Q: What does ML-DFT (r2SCAN) give for Sr₂CaOsO₆ (Fm3̄m)?
A: The plasma frequency is 1.54 eV.

Q: What does ML-DFT (r2SCAN) give for Mg₃Ni₂₀B₆ (Fm3̄m)?
A: The mean linear thermal expansion at 300 K is 10.7 ppm/K.

Task: estimate the ML-r2SCAN+rVV10 result for Li₄Ba₂CaGa₄(015) (Immm).
Answer: work function 2.76 eV

Task: estimate the ML-DFT (r2SCAN) result for ordered Al₂.₂₅In₀.₇₅BC₃ (P2₁/c).
Answer: bulk modulus 142 GPa